Q: What does ML-r2SCAN+rVV10 give for amorphous Si59Cu41 oxynitride with 30% N (remark: a learned potential made the glass)?
A: The mean bond length ⟨d⟩ is 1.857 Å.

Q: What does ML-r2SCAN+rVV10 shifted to the HSE06 gap give for cesium potassium gadolinium bromide (Cs₂KGdBr₆) in #225?
A: The n(589 nm) is 1.67.

Task: estimate the ML-r2SCAN+U+rVV10 shifted to the HSE06 gap result for nickel bromide (NiBr₂) in #166.
Answer: refractive index perpendicular to the c axis at 589 nm 2.21

Task: estimate the ML-r2SCAN meta-GGA result for Ca2Sc3Au in Pmm2.
Answer: C_abs/V of a small sphere in water (700–1350 nm) 6.40 μm²/μm³

Q: What does ML-r2SCAN meta-GGA give for the Zr-Co-Al compound Zr₂Co₃Al in #194?
A: The ρ_calc is 7.31 g/cm³.

Q: What does ML-r2SCAN meta-GGA give for nickel platinum germanide (Ni₆Pt₅Ge) in #71?
A: The ρ·λ is 9.7 ×10⁻¹⁶ Ω m².

Task: estimate the ML-r2SCAN+rVV10 result for the neutral point defect V_Mg in Mg-Fe-Bi compound MgFeBi₂ in #122.
Answer: vacancy-induced Δμ_tot -0.152 μ_B

Q: What does ML-r2SCAN meta-GGA give for Zn2CdAl3 in P-6m2?
A: The total DOS at the Fermi energy is 0.334 per eV per atom.

Q: What does ML-r2SCAN meta-GGA give for Ca₃NF₃ in #221 (evaluated at temperature T = 300 K)?
A: The lattice thermal conductivity (kL) is 11.2 W/(m K).

Task: estimate the ML-r2SCAN+rVV10 and r2SCAN result for silver protactinium sulfide (Ag₃PaS₄) in #215.
Answer: largest effective transverse piezoelectric coefficient of a clamped film 0.228 C m⁻²

Q: What does ML-r2SCAN+rVV10 give for Fe(110) on TaN(101̄1) (ε-TaN structure)?
A: The interfacial separation is 1.47 Å.

Q: What does ML-r2SCAN meta-GGA give for yttrium gold nitride (Y₄Au₂N) in #64?
A: The ρλ product along the best axis is 21.1 ×10⁻¹⁶ Ω m².